Machine-learning estimates, not calculations

estimated r2SCAN+rVV10 predicts that a film of BeO(0001)A [P6_3mc] on Te2O5(001) [P2_1] has an interfacial work of separation of 2 J/m².